At the ML-r2SCAN+rVV10 level, the (10-1) surface of KAgCeTe3 in P21/m shows an ionization potential of 4.0 eV.
At the ML-HSE06 level, melt-quenched amorphous Si<sub>0.63</sub>Sc<sub>0.37</sub>O<sub>1.388</sub>N<sub>0.284</sub> (remark: a learned potential made the glass) shows an estimated gap with tail states of 4.6 eV.
According to ML-r2SCAN+rVV10, a bcc Cr(100)/tetragonal TiSb<sub>2</sub>(112) junction (remark: this method failed a lab check) has a work of separation of 2.3 J/m².
At the ML-HSEsol level, trigonal FrCa<sub>2</sub>Cr<sub>3</sub>FeRuO<sub>14</sub> in P-3 shows an estimated band gap of 1.7 eV.